Machine-learning estimates, not calculations

| formula | symmetry | system | functional | remark | result |
|---|---|---|---|---|---|
| C | Fd-3m | complex of the Al_C substitutional defect and Bi occupying one C site at nearest-neighbour separation | estimated HSE06 | shallow levels aren't counted | 0/-1 level, VBM-referenced 4.47 eV |
| Cu2O | Pn-3m | nearest-neighbour pair of the Cu vacancy and Fe at a site normally held by Cu | estimated HSE06 | shallow levels aren't counted | location of ε(0/-1) above the valence band edge 1.78 eV |
| cubic CaF2 | - | Se_F-Sr_Ca complex | ML-estimated HSE06 | shallow levels aren't counted | thermodynamic +3/+2 level above the valence band 1.72 eV |
| monoclinic HfO2 | P21/c | interstitial H next to interstitial vanadium (V, which isn't a vacancy) | ML-HSE06 hybrid DFT | shallow levels aren't counted | transition level ε(0/−1) measured from the VBM 4.54 eV |